Estimates, from a fitted model

Columns: ML-estimated E_g [eV]; ML-estimated thermal conductivity κ [W/(cm K)]; ML-estimated compression modulus [GPa]; ML-estimated melting point [kelvin]
Ni0.95Fe0.05O: 3.68 0.171 192 2030
Rb₀.₂Na₀.₈InTe₂: 1.62 0.0065 20.9 974
CaCd₁.₉Mg₀.₁As₂: 0.87 0.0220 56 1347
Li₂CdGe₂Se₆: 2.31 0.0135 31.0 927
LiAg2TeS6: 1.95 0.0060 27.9 727
Ta₂Yb₂Br₂O₇: 3.39 0.0315 89 1825
HfSiW₂O₁₀: 4.17 0.0344 95 1682
CdCeRbSe₃: 2.32 0.0105 26.0 1378
La₀.₉Sm₀.₁Se₂: 1.02 0.0110 67 1762
Tl7Fe4Te8 (C2/c): 0.49 0.0078 23.7 886
VCsS₃: 1.34 0.0089 15.0 927
Cd3Fe2Si3O12: 2.72 0.0463 162 1541
tetragonal BaMg₂N₂ (I4/mcm): 2.25 0.0388 80 1574
cubic BaVLiO₄ (Fd3̄m): 3.66 0.0234 61 1500
K0.95Na0.05ScSe2S6: 2.00 0.0111 19.5 753
La₂OSe₂: 2.40 0.0215 73 1863
KInO₂: 3.81 0.059 98 1837
monoclinic InSb₂Se₄Cl (C2/m): 1.36 0.0069 29.9 865
monoclinic Nb₃Ba₂KO₁₀ (P2₁/m): 3.33 0.0167 93 1704
Cu1.2Ag0.8ZnSnS4: 1.54 0.0169 64 1210
Bi₁.₁₆Sb₀.₈₄YO₄Cl: 2.24 0.0168 76 1341
Nd3V3MoSeS13: 1.14 0.0114 57 1388
CuAl₀.₂₁Ga₀.₇₉Te₂: 1.41 0.0402 52 1112
MnMgGa₂N₄: 1.93 0.171 161 1747